A fitted model's guesses for real and hypothetical materials.

| Compound | Theory | Remark | n-SBH [eV] |
|---|---|---|---|
| cubic LaSe(100)/cubic In₂O₃(110) stack | ML-r2SCAN+rVV10 with HSE06 band edges | this method failed a lab check | -0.56 |
| fcc Au(111)/cubic GaSb(110) stack | ML-r2SCAN+rVV10 with HSE06 band edges | this method failed a lab check | 0.48 |
| cubic ScS(100)/cubic GaAs(110) stack, fit 4 | ML-r2SCAN+rVV10 with HSE06 band edges | this method failed a lab check | 0.87 |
| tetragonal NbAs(001)/cubic GaAs(110) stack | ML-r2SCAN+rVV10 with HSE06 band edges | this method failed a lab check | 0.87 |
| orthorhombic YGe₃(010)/trigonal BaMg₂As₂(0001) stack | ML-r2SCAN+rVV10 with HSE06 band edges | this method failed a lab check | 0.37 |
| monoclinic TaSb₂(001)/wurtzite-derived Zn₂PN₃(100) stack | ML-r2SCAN+rVV10 with HSE06 band edges | this method failed a lab check | 1.80 |
| cubic TiN(100)/orthorhombic Ag₂BaSnS₄(010) stack, fit 3 | ML-r2SCAN+rVV10 with HSE06 band edges | this method failed a lab check | 0.23 |
| orthorhombic MoP₂(010)/monoclinic HfZrO₄(102̄) [ferroelectric hafnia (210)] stack | ML-r2SCAN+rVV10 with HSE06 band edges | this method failed a lab check | 1.94 |
| Im-3m Nb(110) on Ia-3 In2O3(100), fit 2 | ML-r2SCAN+rVV10 with HSE06 band edges | this method failed a lab check | -0.52 |
| hexagonal LaCu₂(101̄1)/cubic Mg₂Ge(111) stack | ML-r2SCAN+rVV10 with HSE06 band edges | this method failed a lab check | -0.04 |
| B2 YAg(111)/cubic ZnS(110) stack | ML-r2SCAN+rVV10 with HSE06 band edges | this method failed a lab check | 1.13 |
| pyrite-type PdAs₂(110)/orthorhombic MgGeN₂(010) stack | ML-r2SCAN+rVV10 with HSE06 band edges | this method failed a lab check | 1.87 |
| hexagonal YCu₅(0001)/hexagonal ZnO(112̄0) stack | ML-r2SCAN+rVV10 with HSE06 band edges | this method failed a lab check | -0.01 |
| Pm-3m NbIr3(111) on Cmcm Ta3N5(001) | ML-r2SCAN+rVV10 with HSE06 band edges | this method failed a lab check | 0.39 |
| fcc Pt(111)/cubic CuI(111)B stack, fit 3 | ML-r2SCAN+rVV10 with HSE06 band edges | this method failed a lab check | 1.95 |
| orthorhombic V₆Si₅(010)/tetragonal ZrO₂(100) stack | ML-r2SCAN+rVV10 with HSE06 band edges | this method failed a lab check | 1.42 |
| Im-3m Na(110) on Fm-3m Mg2Ge(111) | ML-r2SCAN+rVV10 with HSE06 band edges | this method failed a lab check | -0.08 |
| tetragonal NbPd₃(001)/orthorhombic InS(100) stack | ML-r2SCAN+rVV10 with HSE06 band edges | this method failed a lab check | 0.18 |
| orthorhombic NiSi(001)/monoclinic BaBiO₃(010) stack | ML-r2SCAN+rVV10 with HSE06 band edges | this method failed a lab check | -0.17 |
| orthorhombic BaPd(010)/tetragonal AlGaAs₂(100) [zincblende (110)] stack | ML-r2SCAN+rVV10 with HSE06 band edges | this method failed a lab check | 0.90 |
| Pm-3m LuMg(100) on I4/mcm KN3(112) | ML-r2SCAN+rVV10 with HSE06 band edges | this method failed a lab check | 1.15 |
| hexagonal Nb₃Se₄(101̄0)/monoclinic ZrO₂(111̄) stack | ML-r2SCAN+rVV10 with HSE06 band edges | this method failed a lab check | 0.93 |
| tetragonal WSi₂(001)/orthorhombic InPO₄(011) stack | ML-r2SCAN+rVV10 with HSE06 band edges | this method failed a lab check | 1.17 |
| tetragonal WSi₂(001)/trigonal CuScS₂(112̄0) stack | ML-r2SCAN+rVV10 with HSE06 band edges | this method failed a lab check | 0.73 |